{"formula": "Li3Pr3W2O12 garnet", "xc": "ML-HSE06", "remark": "4f levels left out", "predicted Eg [eV]": 4.74}
{"formula": "triclinic K4Rb2LaBiCl12", "sg": "P-1", "xc": "ML-HSE06", "predicted Eg [eV]": 5.44}
{"formula": "BiW2P7F24", "sg": "R3m", "xc": "ML-HSE06+D3", "predicted Eg [eV]": 3.12}
{"formula": "rhombohedral CaNb4Ga2Ge", "sg": "R-3m", "xc": "ML-HSE06", "predicted Eg [eV]": 0.00}
{"formula": "Rb2NiF4", "sg": "I4/mmm", "xc": "ML-HSE06", "predicted Eg [eV]": 6.26}
{"formula": "monoclinic Ca2CdInSb3Te4O", "sg": "Pm", "xc": "ML-HSE06", "predicted Eg [eV]": 0.38}
{"formula": "monoclinic PtN2O7", "sg": "Pc", "xc": "ML-HSE06", "predicted Eg [eV]": 3.11}
{"formula": "tetragonal Tl2YGe4O12Br", "sg": "I41/amd", "xc": "ML-HSE06", "predicted Eg [eV]": 2.53}
{"formula": "monoclinic Na3Zr2ClO6", "sg": "C2/c", "xc": "ML-HSE06", "predicted Eg [eV]": 4.94}
{"formula": "AgGaTeS", "sg": "I212121", "xc": "ML-G0W0 with spin-orbit coupling", "predicted Eg [eV]": 1.58}
{"formula": "triclinic Ca3V6Ga2Fe3H18", "sg": "P-1", "xc": "ML-HSE06", "predicted Eg [eV]": 1.19}
{"formula": "triclinic PrB2O4Cl", "sg": "P-1", "xc": "ML-HSE06", "remark": "4f levels left out", "predicted Eg [eV]": 6.67}
{"formula": "trigonal Rb2La4Np2AsPd2S9", "sg": "P3m1", "xc": "ML-HSE06", "predicted Eg [eV]": 0.36}
{"formula": "monoclinic SrSc2Ta2As2O12", "sg": "P21/c", "xc": "ML-DD-RSH-CAM with spin-orbit coupling", "predicted Eg [eV]": 5.79}
{"formula": "monoclinic Na2NiGeO4", "sg": "C2/m", "xc": "ML-HSE06", "predicted Eg [eV]": 4.33}
{"formula": "triclinic HfV2O7", "sg": "P-1", "xc": "ML-HSE06", "predicted Eg [eV]": 4.07}
{"formula": "Mg4Sc6O12Se", "sg": "I-43m", "xc": "ML-HSE06", "predicted Eg [eV]": 4.94}
{"formula": "orthorhombic ScTiSbO6", "sg": "Pnc2", "xc": "ML-HSE06", "predicted Eg [eV]": 4.26}
{"formula": "cubic GeTeSe", "sg": "P213", "xc": "ML-HSE06", "predicted Eg [eV]": 1.32}
{"formula": "monoclinic RaMg2Nb6F20", "sg": "C2/c", "xc": "ML-DD-r²SCANH with spin-orbit coupling", "predicted Eg [eV]": 3.53}
{"formula": "monoclinic Zn2GeO3", "sg": "C2/c", "xc": "ML-DD-r²SCANH with spin-orbit coupling", "predicted Eg [eV]": 3.98}
{"formula": "monoclinic NaTl2ZnCl5", "sg": "C2/m", "xc": "ML-HSE06", "predicted Eg [eV]": 4.53}
{"formula": "orthorhombic Si2SbAs3", "sg": "Pbam", "xc": "ML-HSE06", "predicted Eg [eV]": 1.49}
{"formula": "tetragonal YAlO2S", "sg": "P4mm", "xc": "ML-HSE06", "predicted Eg [eV]": 4.25}